# Approximate values from a learned model for possibly hypothetical materials (not calculations)

With ML-r2SCAN, we obtain for Y4Mg6Co2Si9Ni6Ir23 in P1 a reflectance at 633 nm of 56 %.
With ML-r2SCAN, we obtain for tetragonal NbNiAu₂ in P4/mmm (remark: probably metallic, and in good metals electrons carry most of the heat) a κL,min of 0.71 W/mK.
Calculations on CoTe3S in Pmna with ML-r2SCAN+rVV10 yield an ε2 at 5 eV excluding the intraband (Drude) term of 6.3.
Calculations on tetragonal Ti₂Co₂Mg₂ZnAl in P4̄m2 with ML-r2SCAN yield a N(EF) including spin-orbit coupling of 0.38 per eV per atom.
Calculations on tetragonal ScGa₂Ge in I4/mmm with ML-r2SCAN yield a crystal binding energy relative to isolated atoms of 3.8 eV/atom.
Calculations on Ir5O7Cl in P-62c with ML-r2SCAN+rVV10 shifted to the HSE06 gap yield an estimated offset of the absorption onset above the band gap of 0.14 eV.
With ML-r2SCAN+U, we obtain for BaFe9P13O57 in P4/mmm a Poisson ratio of 0.27.
Calculations on SrMg11Cu in C2/m with ML-r2SCAN yield a hyperbolic window width of 0.00 eV.
With ML-r2SCAN+rVV10, we obtain for monoclinic Eu₉Tm₂In₄As₁₂ in C2/m a CIE L* of 66.
Calculations on monoclinic Ti₄Ga₂Ir₉Pt₉ in C2 with ML-r2SCAN (remark: probably metallic, and in good metals electrons carry most of the heat) yield a κL,min of 1.0 W/mK.
Calculations on orthorhombic Nb₄RhIr₃ in Pmma with ML-r2SCAN yield a D(EF) of 0.8 per eV per atom.
Calculations on CaPd(SO4)2 in Pnnm with ML-r2SCAN shifted to the HSE06 gap yield an estimated offset of the absorption onset above the band gap of 0.31 eV.
Calculations on the (010) surface of Lu2AlGaO6 in P-1 with ML-r2SCAN yield a height of occupied surface states above the valence-band maximum (VBM) of 0.7 eV.
With ML-r2SCAN + spin-orbit coupling, we obtain for monoclinic Cs₂BaSrI₆ in P2₁/c a band gap Eg including spin-orbit coupling (r2SCAN) of 4.4 eV.
Calculations on YScO2Se in P41212 with ML-r2SCAN yield an energy offset of the second conduction band from the first of 0.0 eV.
With ML-r2SCAN+rVV10, we obtain for hexagonal Ba₃Ca₄Bi₄Sb₂ in P6₃/mmc a crystal binding energy relative to isolated atoms of 3.5 eV/atom.